Crystal  Functional  Remark  Valence offset (film less substrate) [eV]
neodymium oxychloride (001) [P4/nmm]/barium metaniobate (010) [C2221] heterointerface  ML-r2SCAN+rVV10 with HSE06 band edges  4f levels left out  -0.1
copper(I) bromide (110) [F-43m]/LSO(10-1) [C2/c] heterointerface  ML-r2SCAN+rVV10 with HSE06 band edges  -  2.8
ScPtSb(110) [F-43m]/neodymium scandate (101) [Pnma] heterointerface  ML-r2SCAN+rVV10 with HSE06 band edges  4f levels left out  3.9
Pa-3 SrN2O6(100) on Ia-3 Tm2O3(110)  ML-r2SCAN+rVV10 with HSE06 band edges  4f levels left out  -2.0
lanthanum oxyorthosilicate (100) [P21/c]/platinum tetrafluoride (010) [Fdd2] heterointerface, fit 3  ML-r2SCAN+rVV10 with HSE06 band edges  -  1.1
yttrium platinum antimonide (110) [F-43m]/potassium hexachlorostannate (110) [Fm-3m] heterointerface  ML-r2SCAN+rVV10 with HSE06 band edges  -  3.7
yttrium disilicate (110) [C2/m]/Y2MoO6(010) [C2/c] heterointerface  ML-r2SCAN+rVV10 with HSE06 band edges  -  -0.6
calcium chromate (100) [I41/amd]/silicon(111) [Fd-3m] heterointerface  ML-r2SCAN+rVV10 with HSE06 band edges  -  -3.0
P63/mmc MoTe2(0001) on R-3 BaSnF6(11-20)  ML-r2SCAN+rVV10 with HSE06 band edges  -  5.9
lithium selenide (111) [Fm-3m]/zirconium diselenide (0001) [P-3m1] heterointerface  ML-r2SCAN+rVV10 with HSE06 band edges  -  0.3
F-43m BAs(100) on C2/c Li3TaO4(001)  ML-r2SCAN+rVV10 with HSE06 band edges  -  4.6
Hf2N2S(01-11) [P-3m1]/barium iodide (001) [Pnma] heterointerface  ML-r2SCAN+rVV10 with HSE06 band edges  -  0.9
beryllium sulfide (110) [F-43m]/SrZrN2(10-14) [R-3m] heterointerface  ML-r2SCAN+rVV10 with HSE06 band edges  -  -1.4
arsenic triselenide (010) [P21/c]/strontium zirconate (110) [Pm-3m] heterointerface  ML-r2SCAN+rVV10 with HSE06 band edges  -  1.5
potassium trisulfide (100) [Cmc21]/lead telluride (110) [Fm-3m] heterointerface, fit 3  ML-r2SCAN+rVV10 with HSE06 band edges  -  -0.9
RbNdS2(10-14) [R-3m]/lanthanum copper oxyselenide (100) [P4/nmm] heterointerface  ML-r2SCAN+rVV10 with HSE06 band edges  4f levels left out  -1.1